Estimates from a network trained on simulations.

According to ML-r²SCAN, the (131) surface plane of GeCoPt₄ [Cmmm] has a workfunction of 5.1 eV.
At the ML-r2SCAN+rVV10 level, MnSn3Pb4S8 [Cmcm] shows an E_f of -0.6 eV/atom.
According to ML-r²SCAN, a V_K× center in Cs₂RbK₆P₃ [P3̄m1] (K-rich) has a formation energy of 0.9 eV.
According to an ML model of a learned potential, amorphous Si92Al8 oxynitride with 35% N has a dens. of 2.6 g/cc.
According to ML-r²SCAN, Zn₃GaIr₂Rh₂ [P4/mmm] has a modulus of rigidity of 96 GPa.
According to an ML model of a learned potential, amorphous As₁₂Ga₃S₇₈Se₇ has a dens. of 2.5 g/cc.
At the ML-GGA-PBEsol level, the (210) surface plane of TiRhGa [Pnma] shows a workfunction of 4.4 eV.
At the ML-r2SCAN+rVV10 with HSE06 band edges level, a Hᵢ center in Ga₂SbSe₄ [P4/nnc] (remark: further charges may be stable) shows a (0/-1) acceptor level above the valence band of 1.4 eV.
According to ML-HSE06, interstitial Li in BaCaTe2 [R-3m] (remark: further charges may be stable) has a (+1/0) donor level above the valence band of 2.2 eV.
At the ML-HSE06 level, the (101) surface plane of BaZn₃O₄ [I4̄2m] (from the bulk band edges) shows an ionization potential of 4.4 eV.
At the ML-r2SCAN+rVV10 with HSE06 band edges level, P-421c Pd4S(110) on Pnma Sb2S3(100) (remark: this method failed a lab check) shows an n-type SBH of 0.8 eV.
According to ML-RPBE, the (124) surface plane of W₆BC₃ [Amm2] has an E_ads(C) from RPBE of 0.8 eV.
At the ML-r2SCAN with HSE06 band edges level, a Nb₃Sn contact on Ge(111) (remark: this method failed a lab check) shows an n-type SBH of 0.5 eV.
According to ML-r²SCAN, dithallium triselenide (Tl₂Se₃) [C2/c] has a predicted Eg of 0.8 eV.
At the ML-r²SCAN level, ScHf3C3N [I4mm] shows an E_f of -1.3 eV/atom.
According to ML-r2SCAN+rVV10, the (001) surface of VMo2Te6 [C2/m] has a surface energy of 0.2 J/m².
According to ML-r2SCAN+rVV10 with HSE06 band edges, monolayer SnS on Ti(0001) (remark: this method failed a lab check) has an n-type SBH of 1.1 eV.
At the ML-r²SCAN level, amorphous N₇Ni₇₆Ta₆Ti₁₁ (remark: a learned potential made the glass) shows a dens. of 9.1 g/cc.
At the ML-r²SCAN level, Gd₅Hf₃O₁₂Sb [P6₃/m] shows a K0 of 128 GPa.
At the ML-r2SCAN, quasi-harmonic to first order level, La₂HfN₃ [P3̄m1] shows an average linear CTE at room temperature (r2SCAN) of 9 ×10⁻⁶ K⁻¹.
At the ML-HSE06 level, ScGa₃O₆ [Cm] shows a high-frequency relative permittivity of 3.7.
At the ML-r2SCAN+rVV10 with HSE06 band edges level, 1L-BiOI/W(110) (remark: this method failed a lab check) shows an n-type SBH of -0.6 eV.
According to ML-r²SCAN, LaScSn [P312] has a modulus of rigidity of 33 GPa.
According to ML-r2SCAN+rVV10, CdSnSbP [I2₁2₁2₁] (remark: without LO-TO splitting) has a highest optical phonon frequency at Γ of 312 cm^-1.
According to ML-r²SCAN, Sc₃As [Pnma] has a predicted Eg of 0.0 eV.
According to ML-HSE06 with spin–orbit coupling, the InAs–InAs₀.₈₁₂₅P₀.₁₈₇₅ heterointerface, (001) orientation, at the in-plane lattice constant of InP (remark: this method failed a lab check) has a conduction band discontinuity ΔEc (positive if higher in InAs₀.₈₁₂₅P₀.₁₈₇₅) of 0.1 eV.
At the ML-r²SCAN level, Ni₄Ga₄Sn [P4/nmm] shows a K0 of 137 GPa.
At the ML model of a dielectric-dependent hybrid with spin–orbit coupling level, the NaSbO₃–PbTi₀.₇₅Ge₀.₂₅O₃ heterointerface, (001) orientation, at the in-plane lattice constant of LaGaO₃ (remark: this method failed a lab check) shows a valence band discontinuity ΔEv (positive if higher in NaSbO₃) of -2.0 eV.
At the ML-r²SCAN level, the (210) surface plane of Au₂Pb [P4₂/mnm] shows a workfunction of 4.2 eV.
At the ML-HSE06 with spin–orbit coupling level, the In₀.₄₃₇₅Ga₀.₅₆₂₅P₀.₁₈₇₅Sb₀.₈₁₂₅–MgSe₀.₂₅Te₀.₇₅ heterointerface, (001) orientation, at the in-plane lattice constant of GaSb (remark: this method failed a lab check) shows a valence band discontinuity ΔEv (positive if higher in In₀.₄₃₇₅Ga₀.₅₆₂₅P₀.₁₈₇₅Sb₀.₈₁₂₅) of 1.4 eV.
According to ML-r2SCAN+rVV10, amorphous Ta₀.₆₅Pb₀.₂₈La₀.₀₄Al₀.₀₃O₂.₀₁ (remark: a learned potential made the glass) has a formation energy relative to the pure elements of -2.8 eV/atom.
According to ML-r2SCAN+rVV10 with HSE06 band edges, the rhombohedral KPrS₂(101̄4)/tetragonal Sm₂O₂Te(102) interface (remark: 4f levels left out) has a valence band discontinuity ΔEv (positive if higher in KPrS₂) of -1.5 eV.